Estimates for ideal, clean interfaces

[surrogate r2SCAN+rVV10] hexagonal Ru(0001)/monoclinic Pt3Si(110) stack: interfacial work of separation = 4.6 J/m2
[surrogate r2SCAN+rVV10] Ru(0001) on a TaN-ended TaN(10−11) (tungsten carbide type) substrate (remark: this method has passed no lab check, and failed one on pairs that react): interfacial work of separation = 4.13 J/m2
[surrogate r2SCAN+rVV10] hexagonal Ti(0001)/tetragonal MnIr(112) stack: interfacial work of separation = 5.1 J/m2
[surrogate r2SCAN+rVV10] tetragonal SrMoO4(001)/α-Bi2Ti4O11(100) stack: interfacial work of separation = 0.27 J/m2